Estimates, from a fitted model

Columns: ML-estimated band gap [eV]; ML-estimated Debye temperature [K]; ML-estimated thermal conductivity [W/m·K]; ML-estimated shear modulus [GPa]
FeI3 (R-3): 2.41 121 1.10 8
GdLiZrSe4: 1.42 225 1.24 23
Zn0.8In0.2S (F-43m, cubic): 3.13 305 4.62 29
Cr2GeO4 (Fddd, orthorhombic): 2.39 503 3.60 72
NaCa2Nb3O10: 3.66 493 1.57 61
TbCuTeO: 2.15 238 2.07 32
P0.9As0.1: 0.39 303 9.0 22
F4I2K2Sn: 2.38 160 1.03 8.0
SnS1.56Se0.44: 1.88 216 3.48 21
KYS1.99Se0.01: 3.99 329 4.04 30
Ge0.02TePb0.98: 0.30 169 1.94 23
KHo(WO4)2: 4.34 316 2.89 39
Ir0.96Co0.04S2: 0.84 324 13.8 59
RbVTe0.94Se0.06O6: 2.38 341 1.88 33
Cd0.29Hg0.71Te: 0.18 142 1.01 15
BeGa2Se2S2: 3.32 323 4.03 33
Ca2BIN2: 3.96 287 3.84 21
Ca0.2La0.8Ti0.7Fe0.3O3: 1.78 486 1.90 72
LiNb0.44Ta0.56O3 (R3c): 4.05 506 4.03 75
Ga0.02Hg2C1.98S3I4: 2.22 109 0.68 5.5
Nb2V2PbO11 (Cm, monoclinic): 2.01 357 1.78 36
IrSbP: 0.92 393 16.7 110
KBa2Nb3O10: 3.28 402 1.78 56
EuLiPS2.4Se1.6: 2.26 229 1.35 16
CrMoH2O5 (P-1, triclinic): 2.18 448 3.21 40
BSe (boron monoselenide): 2.78 341 80 36
CsPb2Cl4.7Br0.3: 4.31 134 0.314 9
NiHf2S4: 0.63 305 2.15 43
MgCu2GeS0.2Te3.8: 1.01 219 1.95 19
Al0.49Ga0.51As0.56Sb0.44 (F-43m): 1.39 317 10.2 38
Li1.9GeGa2Ag0.1S6: 3.54 316 2.20 21
HfNF: 3.33 416 6.2 90